formula	symmetry	case	method	remark	result
PdSn3–CdSe(10-10) interface	-	-	ML-r2SCAN meta-GGA	-	interfacial energy γ 0.47 J/m2
amorphous hafnium-gallium-boron (57 at.% Hf, 3 at.% Ga and 40 at.% B)	-	-	ML-r2SCAN meta-GGA	a learned potential made the glass; the modulus is about 15% above a fully relaxed glass's	modulus of elasticity 170 GPa
Pr2Mo2S7O2	P-1	-	ML-r2SCAN meta-GGA	-	ε_∞ 6.95
ordered CdTe0.5Se0.5	P-3c1, trigonal	Te-on-Cd antisite (Te_Cd)	ML-r2SCAN+rVV10 with HSE06 band edges	further charges may be stable	E(+1/0) - E_VBM 0.40 eV
Co12 Fe19 Si5	Cmcm, orthorhombic	-	ML-r2SCAN, quasi-harmonic to first order	-	mean linear thermal expansion coefficient at 300 K from r2SCAN 9.8 10⁻⁶/K
CdSe/CdS on GaAs(001)	-	-	ML-HSE06 + spin-orbit coupling	this method failed a lab check	barrier height for holes going from CdSe to CdS 0.74 eV
Co3 Pd5	Cmmm, orthorhombic	-	ML-r2SCAN meta-GGA	-	modulus of rigidity (G) 68 GPa
Ba3 O5 Zn2	Pmmn, orthorhombic	-	ML-r2SCAN+rVV10	-	bulk modulus K 93 GPa
Fe1 Ir1 Zr2 (102) surface	P4/mmm, tetragonal	-	ML-r2SCAN meta-GGA	-	work function φ 3.99 eV
solid solution of lanthanum in aluminum at a temperature of 850 K	-	-	ML-r2SCAN meta-GGA	-	grain boundary segregation free energy -1.79 eV
Ir2 Pb3 Se3	R-3, rhombohedral	-	ML-HSE06 hybrid DFT	-	estimated electronic band gap 0.69 eV
chalcopyrite MgGeP2(001) on cubic TbNiSb(110)	-	-	ML-r2SCAN+rVV10 with HSE06 band edges	4f levels left out	barrier height for holes going from MgGeP2 to TbNiSb -0.67 eV
Ba3 Cd1 Ir1 O6	C2/c, monoclinic	-	ML-PBEsol+U	-	ε_∞ 6.07
Ni3 Sb2	P4_2/nmc, tetragonal	-	ML-r2SCAN meta-GGA	-	estimated electronic band gap 0.00 eV
As4 Be1 Ga2 Si1 (110) surface	I-4, tetragonal	-	ML-r2SCAN+rVV10	-	surface formation energy 1.02 J/m2
TiC(001)/Pt3Sn(111) interface	-	-	ML-r2SCAN+rVV10	this method failed a lab check	work of separation 2.49 J/m2
Se1 Zn1 (11-20) surface	P6_3mc, hexagonal	-	ML-r2SCAN+rVV10	-	valence band maximum below the vacuum level 6.01 eV
Br6 Cu1 Hf1 Na2	Fm-3m, cubic	-	ML-r2SCAN+rVV10	-	bulk modulus K 30.8 GPa
As1 Ba7 Be1 Bi5	I-4, tetragonal	-	ML-r2SCAN+rVV10	-	heat of formation -1.03 eV/atom
C6 F2 N10 O10 (10-2) surface	P2_1/c, monoclinic	-	ML-r2SCAN+U	-	valence band maximum below the vacuum level 8.04 eV
tetragonal Th<sub>5</sub>Ti<sub>5</sub>N<sub>12</sub>F<sub>4</sub>	P-4, #81	fluorine-on-thorium antisite defect, in the growth that favours it most	ML-r2SCAN with HSE06 band edges	further charges may be stable	defect formation energy E^f for a mid-gap Fermi level 4.65 eV
trigonal Sb2Te(0001)/cubic IrP3(110) interface, lattice match 2	-	-	ML-r2SCAN+rVV10	this method failed a lab check	work of separation 1.12 J/m2
B6 Bi1 Cr1 O18 Sr6	I4_1/amd, tetragonal	-	ML-r2SCAN+U	-	electron band mass 7.7 m_e
SO3	Ama2	-	ML-r2SCAN meta-GGA	without LO-TO splitting	top zone-centre optical mode 1432 cm^-1